| compound | symmetry | system | theory | remark | result |
|---|---|---|---|---|---|
| monoclinic Hf$_3$YSb | C2/m | - | ML-r²SCAN | - | imaginary part of the interband dielectric function at 0.5 eV 57 |
| monoclinic MnCr$_4$CoF$_{12}$ | C2/m | - | ML-r²SCAN+U | - | vibrational free energy at 50 K 50.3 meV/atom |
| monoclinic Ba$_2$GeO$_4$ | P2$_1$/c | Dy$_{\mathrm{Ba}}$ defect, growth conditions giving the lowest defect formation energy | ML-r²SCAN with HSE06 band edges | further charges may be stable | defect formation energy of the +1 charge state for E$_F$ at the valence band edge -2.68 eV |
| rhombohedral SrNi$_2$(AsO$_4$)$_2$ | R-3 | - | ML-r²SCAN+U | - | m$_e$* (∥ ab) 0.40 m_0 |
| monoclinic Y$_6$BiSb$_2$Se$_3$ | C2/m | - | ML-r²SCAN+rVV10 | - | bulk modulus 72 GPa |
| tetragonal Pd$_2$PtCu | I4/m | - | ML-r²SCAN | - | L* 86.5 |
| tetragonal Cs$_2$PbGe | I4$_1$cd | - | ML-r²SCAN | - | v$_l$ 2.07 km/s |
| NaHgAs | Pnma | - | ML-r²SCAN | - | reflectivity at 633 nm 38.3 % |
| monoclinic Y$_2$Hf$_2$N$_3$ | C2/m | - | ML-r²SCAN | - | tensile modulus 279 GPa |
| CaCu2Ho4 | Pnma | - | ML-r²SCAN | - | volumetric mass density 7.67 g cm⁻³ |
| tetragonal PrBi$_2$O$_4$Br | P4/mmm | - | ML-r²SCAN | - | energy offset of the second conduction band from the first 2.29 eV |
| tetragonal CaMgPd$_5$Si$_2$ | P4/mmm | - | ML-r²SCAN | - | C$_{33}$ 175 GPa |
| hexagonal NiPt$_4$Te$_8$ | P6$_3$/mmc | - | ML-r²SCAN | - | absolute DOS spin polarization at E$_F$ 1.7 % |
| orthorhombic Pt$_2$ZnSb | Pmn2$_1$ | - | ML-r²SCAN+rVV10 | - | tensile modulus 117 GPa |
| monoclinic Ag$_2$Mn$_2$Fe(PS$_4$)$_3$ | C2 | - | ML-r²SCAN+U | - | c-axis electron effective mass 10.5 m_0 |
| triclinic MgAl$_2$HgSe$_3$S$_2$ | P1 | - | ML-r²SCAN+rVV10 | - | c-axis electron effective mass 0.30 m_0 |